At the ML-HSE06 level, a Li-on-Mg substitution in Ga2MgO4 (Imma, no. 74) (remark: further charges may be stable) shows a donor level (+/0) above E_v of 0.57 eV.
According to ML-HSE06, a Cl-on-O substitution in double perovskite NbTmBa2O6 (remark: further charges may be stable; 4f levels left out) has a donor level (+/0) above E_v of 4.04 eV.
At the ML-HSE06 level, Rh on Cd's site in CdZn4Se4S (Imm2) (remark: further charges may be stable) shows a donor level (+/0) above E_v of 0.39 eV.
According to ML-HSE06, an O monovacancy in Nb2SnTe3Pb6O18 (P1, no. 1) (remark: further charges may be stable) has a donor level (+/0) above E_v of 2.26 eV.
According to ML-HSE06, antisite N on the Ga sublattice in Ga9Al3YDy3N16 (Cm, no. 8) (remark: further charges may be stable; 4f levels left out) has a donor level (+/0) above E_v of 1.52 eV.
At the ML-r2SCAN with HSE06 band edges level, a La-on-Ba substitution in 1:2 ordered perovskite Nb2MgBa3O9 (remark: further charges may be stable) shows a donor level (+/0) above E_v of 3.97 eV.
At the ML-DD-RSH-CAM level, an I-on-Se substitution in RuBiSe (P21/c, no. 14) (remark: further charges may be stable) shows a donor level (+/0) above E_v of 0.84 eV.
According to ML-DD-RSH-CAM, Hf on K's site in KGdHfO4 (Pbcm) (remark: further charges may be stable) has a donor level (+/0) above E_v of 6.07 eV.
At the ML-HSE06 level, N on O's site in Nb2O5 (C2/m) (remark: further charges may be stable) shows a donor level (+/0) above E_v of 1.13 eV.
At the ML-HSE06 level, a Cr-on-Bi substitution in Bi2SrO6 (P-31m, no. 162) (remark: further charges may be stable) shows a donor level (+/0) above E_v of 1.06 eV.
According to ML-r2SCAN with HSE06 band edges, the B self-interstitial in MgLaB3O7 (Cmme, no. 67) (remark: further charges may be stable) has a donor level (+/0) above E_v of 4.78 eV.
According to ML-r2SCAN with HSE06 band edges, a N-on-O substitution in Ti2Pm2O7 (P21, no. 4) (remark: further charges may be stable; 4f levels left out) has a donor level (+/0) above E_v of 1.84 eV.
At the ML-HSE06 level, a Si-on-B substitution in InCu2BSe4 (I-4, no. 82) (remark: further charges may be stable) shows a donor level (+/0) above E_v of 1.66 eV.
At the ML-HSE06 level, antisite As on the Ga sublattice in Ga27As26P (P1, no. 1) (remark: further charges may be stable) shows a donor level (+/0) above E_v of 0.82 eV.
At the ML-HSE06 level, a S monovacancy in Rh2BeS4 (Fd-3m, no. 227) (remark: further charges may be stable) shows a donor level (+/0) above E_v of 0.76 eV.
At the ML-HSE06 level, a vanadium-on-Li substitution in MgGdLiN2 (P3m1, no. 156) (remark: further charges may be stable) shows a donor level (+/0) above E_v of 2.45 eV.